Surrogate-model predictions

crystal  functional  ideal work of separation [J/m2]
PdCu3(100) on a Bi3Se4(0001) substrate  surrogate r2SCAN+rVV10  1.64
platinum monogermanide (101) on an aluminum(111) substrate  surrogate r2SCAN+rVV10  2.49